Machine-learning estimates for materials that may not exist (not calculations)

At the ML-r²SCAN and r²SCAN+rVV10 level, NaSb (P21/c) shows a static permittivity of 15.7.
At the ML-DFT (r2SCAN) level, a-Hf–Sc–Al–O–N (19.7 at.% Hf, 18.9 at.% Sc, 4.3 at.% Al, 22.8 at.% O and 34.3 at.% N) (remark: a learned potential made the glass) shows a static dielectric constant of 23.5.
According to ML-r²SCAN+U, Sr2Mo3O8 (P63mc) (at 300 K) has an isotopically pure lattice thermal conductivity of 4.5 W/(m K).
According to ML-DFT (r2SCAN), the Ca2AlO4 (001) surface (I4/mmm) has a surface energy of 0.83 J/m2.